Learned estimates of DFT results (not calculations).

Compound, Symmetry, Theory, Estimated energy gap [eV]
PaMnNb3H5, C2/m, ML-PBEsol, 0.00